Approximate values from a learned model for known or invented materials (not simulated directly)

1. Ti₂CN in P4/mmm, #123: ML-r2SCAN formation energy from the elements -1.48 eV per atom
2. Ba3Ti3O8 in I23: ML-r2SCAN formation energy from the elements -3.21 eV per atom
3. La₇Bi₈SnO₂₄ in Cm, #8: ML-r2SCAN formation energy from the elements -2.36 eV per atom
4. Tl₃Bi₂ScS₆ in C2/m, #12: ML-r2SCAN+rVV10 formation energy from the elements -0.87 eV per atom
5. LuY₂PtC in Cmcm, #63: ML-r2SCAN formation energy from the elements -0.77 eV per atom
6. Al₁₁O₁₅N in P1, #1: ML-r2SCAN formation energy from the elements -3.14 eV per atom
7. RaNa₃Li₁₅Ga₂S₁₃ in P6₃mc, #186: ML-r2SCAN+rVV10 formation energy from the elements -1.47 eV per atom
8. Ca₂MnHfO₆ in C2/m, #12: ML-r2SCAN+U formation energy from the elements -3.14 eV per atom
9. Ca₃MnGe₂ in P4/nmm, #129: ML-r2SCAN+rVV10 formation energy from the elements -0.61 eV per atom
10. ZrRuP₂ in Pbcn, #60: ML-r2SCAN formation energy from the elements -1.02 eV per atom
11. LaPd₆Ge₃Si in P6̄m2, #187: ML-r2SCAN formation energy from the elements -0.71 eV per atom
12. V₄Si₂Ni₂O₁₁ in C2/m, #12: ML-HSE06 formation energy from the elements -2.43 eV per atom